# Output of a DFT surrogate (not first-principles results)

With ML-r2SCAN with spin–orbit coupling, we obtain for Zn2CaO3 (space group Imm2) a r2SCAN band gap with spin-orbit coupling of 1.9 eV.
Calculations on Pt8H5Cl2PO (space group P2_1/c) with ML-r2SCAN with spin–orbit coupling yield a r2SCAN band gap with spin-orbit coupling of 0.3 eV.
Calculations on C32H22I2N2O4Pd (space group P-1) with ML-r2SCAN with spin–orbit coupling yield a r2SCAN band gap with spin-orbit coupling of 1.7 eV.
With ML-r2SCAN with spin–orbit coupling, we obtain for C10H10SbN11 (space group Cmc21) a r2SCAN band gap with spin-orbit coupling of 3.2 eV.
Calculations on RbSbClF3 (space group I-42m) with ML-r2SCAN with spin–orbit coupling yield a r2SCAN band gap with spin-orbit coupling of 4.2 eV.
Calculations on PdPo2O6 (space group Pa-3) with ML-r2SCAN with spin–orbit coupling yield a r2SCAN band gap with spin-orbit coupling of 0.9 eV.
Calculations on Bi2Co2TaIn (space group Pmn2_1) with ML-r2SCAN with spin–orbit coupling yield a r2SCAN band gap with spin-orbit coupling of 0.6 eV.
With ML-r2SCAN with spin–orbit coupling, we obtain for Pb2TeCl2 (space group P-3m1) a r2SCAN band gap with spin-orbit coupling of 1.1 eV.
With ML-r2SCAN with spin–orbit coupling, we obtain for TiK2I2F4 (space group I4/mmm) a r2SCAN band gap with spin-orbit coupling of 2.0 eV.
With ML-r2SCAN with spin–orbit coupling, we obtain for Cd2GaCl5 (space group Cmcm) a r2SCAN band gap with spin-orbit coupling of 3.2 eV.
Calculations on La4Y2Te9 (space group P-3c1) with ML-r2SCAN with spin–orbit coupling yield a r2SCAN band gap with spin-orbit coupling of 1.5 eV.
With ML-r2SCAN with spin–orbit coupling, we obtain for Pu6FeCl14 (space group Cmce) a r2SCAN band gap with spin-orbit coupling of 0.4 eV.